Estimates, from a fitted model

For each compound: ML-estimated band-gap energy [electron volts]; ML-estimated Debye temperature θ_D [K]; ML-estimated formation enthalpy [eV/atom]
Al0.135Ga0.365In0.5P0.96As0.04: 2.0 360 -0.45
GaTeRu: 0.73 270 -0.41
Zn2MoSO7: 4.4 320 -1.77
As0.04P0.96NO3: 4.6 310 -1.46
Eu5SiBr6O4: 2.3 200 -2.77
CsPrO2: 4.0 270 -2.83
Sr0.2Zn0.8Se: 2.5 250 -1.12
GeS0.9O0.1: 1.7 270 -0.40